crystal	space group	method	ε2 at 3 eV excluding the intraband (Drude) term
hexagonal GdScGa4	P-6m2, no. 187	ML-r2SCAN meta-GGA	18.6
ZrRh6Pt	P4/mmm	ML-r2SCAN meta-GGA	19.6
La2SrAl	Fmm2	ML-r2SCAN meta-GGA	7.9
CuAuTe4	P2/c	ML-r2SCAN meta-GGA	11.2
cubic Tb6ScSe8	Fm-3m, no. 225	ML-r2SCAN+rVV10	1.35
hexagonal Fe3CoMo3Ru	P-62m, no. 189	ML-r2SCAN meta-GGA	27.7
orthorhombic BaCu3Ga	Imma, no. 74	ML-r2SCAN meta-GGA	7.9
cubic SrRuIrSi	F-43m, no. 216	ML-r2SCAN meta-GGA	9.4
tetragonal Ta2ReB2	P4/mbm, no. 127	ML-r2SCAN meta-GGA	18.9
hexagonal VTi2AlRu2	P63/mmc, no. 194	ML-r2SCAN meta-GGA	22.5
tetragonal Al20Zn2Pt3Au3O2	P4/mmm, no. 123	ML-r2SCAN meta-GGA	17.5
Y2RuZn16	P2/c	ML-r2SCAN meta-GGA	16.9
rhombohedral Y8Zr3Zn11Rh40	R3m, no. 160	ML-r2SCAN meta-GGA	14.3
triclinic Ti10Al5In7Co4	P-1, no. 2	ML-r2SCAN meta-GGA	17.8
Sr3Zn2Ba7	R-3m	ML-r2SCAN meta-GGA	3.55
tetragonal Y4Si6IrAu	P-42m, no. 111	ML-r2SCAN meta-GGA	13.5